Estimated by a model fitted to DFT

crystal	symmetry	case	theory	result
HfO2	Pca21	substitutional As on the O sublattice next to W at a Hf site	ML-predicted HSE06	energy gain upon As_O(-1) + W_Hf(-4) → As_O–W_Hf(-5) 0.31 eV
wurtzite AlN	-	single Ta atom replacing Al and one Li atom in an interstitial position on neighbouring sites	surrogate HSE06	binding energy (positive if they attract) (Ta_Al(-2) + Li_i(+1) → Ta_Al–Li_i(-1)) 2.05 eV
bulk 2H-WS2	-	nearest-neighbor pair of Sr replacing a W atom and La substituting for W	ML-HSE06	neutral complex dissociation energy 1.53 eV
zinc-blende GaP	F-43m	Sc-on-Ga substitution immediately neighbouring the C_Ga substitutional defect	surrogate HSE06	reaction energy gain for C_Ga(-1) + Sc_Ga(0) → C_Ga–Sc_Ga(-1) 0.4 eV
wurtzite ZnO	-	complex of the V_O defect and substitutional Re on the Zn site at nearest-neighbour separation	surrogate HSE06	binding energy (positive if they attract) (Re_Zn(+2) + v_O(+2) → Re_Zn–v_O(+4)) -1.65 eV
In0.5Ga0.5As, with In and Ga in alternate (001) planes (the real alloy is mostly random)	-	Al on In's site next to Fe on Ga's site	estimated HSE06	energy released by the reaction Al_In(0) + Fe_Ga(0) → Al_In–Fe_Ga(0) 0.02 eV
InGaZnO4	P2/m	Nb at a Zn site beside substitutional As on the In sublattice, an ordered alloy	estimated HSE06	binding energy (positive if they attract) (As_In(+2) + Nb_Zn(+3) → As_In–Nb_Zn(+5)) -1.29 eV
Si2N2O	Cmc21	one H atom in an interstitial position paired with As occupying one N site at nearest-neighbour distance	surrogate HSE06	fixed-charge binding energy for As_N(+1) + H_i(+1) → As_N–H_i(+2) -0.63 eV
zinc-blende InP	-	first-neighbour pair formed by a single O atom replacing P and the Al-on-In substitution	ML-estimated HSE06	binding energy (positive if they attract) (Al_In(0) + O_P(0) + e⁻ → Al_In–O_P(-1)) 0.25 eV
rutile TiO2	-	H atom at an interstitial site beside W at a Ti site	ML-HSE06	fixed-charge binding energy for W_Ti(0) + H_i(0) → W_Ti–H_i(0) 0.07 eV
rhombohedral LaAlO3	-	complex of Ga on the O site and a Na atom occupying a La site	ML-estimated HSE06	reaction energy gain for Ga_O(+1) + Na_La(-2) → Ga_O–Na_La(-1) 1.09 eV
wurtzite BeO	P63mc	As on Be's site next to Zr on Be's site	ML-HSE06	reaction energy gain for As_Be(-1) + Zr_Be(+2) → As_Be–Zr_Be(+1) 2.44 eV